{"compound": "CaCdPd2O6", "space_group": "#22", "method": "ML-r²SCAN", "conduction-band effective mass [m_0]": 1.7}
{"compound": "amorphous Zr88Si12 oxynitride with 50% N", "method": "ML-r²SCAN+rVV10", "remark": "a learned potential made the glass", "energy of formation [eV atom⁻¹]": -2.5}
{"compound": "Pt2Te3", "space_group": "#38", "system": "V_Pt^{0}, under platinum-rich conditions", "method": "ML-r²SCAN", "defect formation enthalpy ΔHf [eV]": 1.2}
{"compound": "Sb in Ni at 850 K", "method": "ML-r²SCAN", "intergranular segregation free energy [eV]": -0.7}
{"compound": "a-SiO2/a-HfO2 heterostructure with a ternary oxide interlayer of 50 cation% Be and 50 cation% Ta", "method": "ML-r²SCAN", "remark": "a learned potential made the glass; this method failed a lab check; the HfO2 is largely crystalline", "Vth shift [V]": 0.02}
{"compound": "Fe", "space_group": "#194", "system": "isolated Ca solute atom", "method": "ML-r²SCAN", "dissolution energy from the elemental solute [eV]": 2.9}
{"compound": "Ca2Zn3Ge", "space_group": "#26", "method": "ML-r²SCAN", "shear modulus G [GPa]": 37}
{"compound": "LiCoV2O7", "space_group": "#4", "method": "ML-r²SCAN+U", "estimated band-gap energy [eV]": 2.0}
{"compound": "C11H13N2O2PS", "space_group": "P-1", "system": "(001) surface", "method": "ML-r²SCAN", "surface formation energy [J/m^2]": 0.1}
{"compound": "NaN3 (010)", "space_group": "#58", "method": "ML-r²SCAN", "surface formation energy [J/m^2]": 0.2}
{"compound": "ordered Mg1.5Cd1.5Rh", "space_group": "#189", "method": "ML-r²SCAN", "remark": "without LO-TO splitting", "highest-frequency Γ mode without LO–TO splitting [cm⁻¹]": 273}
{"compound": "Ca4Al6O12(SO4)", "space_group": "#82", "method": "ML-r²SCAN", "bulk elastic modulus [GPa]": 83}
{"compound": "Pm-3m Ca3BiN(110) grown on P6_3mc ZnO(10-10)", "method": "ML-r²SCAN+rVV10", "remark": "this method failed a lab check", "interfacial work of separation [J/m^2]": 1.4}
{"compound": "ScTi2W2VC6", "space_group": "#160", "method": "ML-r²SCAN", "estimated band-gap energy [eV]": 0.0}
{"compound": "film of ScSn2 on 4H-SiC(0001)", "method": "ML-r²SCAN with HSE06 band edges", "remark": "this method failed a lab check", "Schottky barrier Φn [eV]": 1.3}
{"compound": "P4/mmm K2PdCl4(100) on P-3m1 SrMg2N2(0001)", "method": "ML-r²SCAN+rVV10 with HSE06 band edges", "valence band offset ΔEv (positive if lower in the substrate) [eV]": -2.2}